Output of a DFT surrogate for known or invented materials (not simulated directly):

With ML-r²SCAN+rVV10 with HSE06 band edges, we obtain for CuS2(100)/Cu2CdSnS4(001) (remark: this method failed a lab check) an n-type barrier height of 0.61 eV.
With ML-r²SCAN+rVV10 with HSE06 band edges, we obtain for ThSe(100)/monoclinic ZrO2(110) (remark: this method failed a lab check) an n-type barrier height of 0.60 eV.